Calculated results with some random noise added

monoclinic Ga₂O₃, defect pair of a N atom occupying an O lattice site and a N atom occupying an O lattice site by approximate DFT-HSE06 → pairing energy for neutral defects (positive means attraction) 2.08 eV